Estimates, from a fitted model

# ML-estimated rigidity modulus [gigapascals]; ML-estimated maximum zone-centre phonon frequency [cm⁻¹]
ZrGe | 75, 265
Tm$_2$Pr$_{1.7}$Sm$_{0.3}$N$_3$ | 58, 497
Eu2YNi3S7 | 37, 353
Hf0.1Zr0.9C0.99 | 170, 568
Sr3Sb6Pd20 | 32, 201
Al$_{0.8}$Co$_{6.32}$W$_{0.704}$Mo$_{0.176}$ | 100, 319
K$_{0.4}$Na$_{0.6}$F | 23, 278
cubic Zn$_2$Si$_{0.49}$Sn$_{0.475}$Ge$_{0.025}$Bi$_{0.01}$ [Fm$\bar{3}$m, #225] | 35, 262
Sn$_3$Al$_2$Ba$_3$O$_{12}$ | 66, 824
Co$_3$Fe$_4$As$_6$O$_{24}$ | 47, 956
SrSi$_3$ | 40, 414
Li0.968Ca0.032Fe0.968Mg0.032Si2O6 [C2/c] | 64, 1088
Nb$_5$SiB$_2$ | 150, 592
RbBa2Ti2FeO8 | 40, 839
V$_6$AlSiO$_4$ | 90, 631
Cr$_2$VTaO$_8$ | 80, 907
Ni$_{0.96}$Co$_{0.04}$ | 80, 299
AlZrBa$_4$N$_5$ | 35, 746
RuAl$_3$ | 79, 433
HgNiNd$_4$ | 18, 147
Ti$_3$Si$_{0.65}$Ge$_{0.35}$C$_2$ | 140, 681
SrMn$_2$Si$_2$ | 56, 372
Ca2Ho2SiO7 | 68, 887
K$_{0.02}$Rb$_{0.98}$NiH$_3$ | 15, 1508
V2H3BrO3 | 27, 2491
LaCo$_{1.8}$Ru$_{7.2}$Si$_4$ | 100, 405
Pr0.02Y0.98B5.7 | 80, 1298
Zn1.25Mg0.75Ge0.44Sn0.55Bi0.01 | 36, 240
tetragonal RuMg$_2$O$_4$ [I4/mmm, #139] | 59, 727
rhombohedral Sb$_6$As [R$\bar{3}$m, #166] | 24, 168
Ni$_2$AlB$_2$ | 100, 775
NbSbCo$_2$O$_8$ | 90, 844